ML-r²SCAN predicts that Y2Cu2O2TeS (P-1) has an ionic permittivity of 12.1.